- BaNi2Bi intermetallic (Pnma), (011) facet: ML-r²SCAN γ_surf 0.58 J/m²